Estimated by a model fitted to DFT

[ML-estimated HSE06] 3C-SiC, mobile interstitial Fe in the +1 charge state: rate-limiting migration barrier = 2.55 eV
[estimated r2SCAN] TiO2 (P42/mnm), Co on interstitial sites with charge +2, rutile: migration enthalpy = 0.64 eV
[ML-estimated r2SCAN] ZnTe (F-43m), Sn_i in the +2 charge state, zinc-blende: rate-limiting migration barrier = 1.08 eV
[ML-estimated r2SCAN] TaC (Fm-3m), gallium hopping via vacancies, rock-salt, on Ta's site, paired with a vacancy of Ta: activation energy for migration = 4.8 eV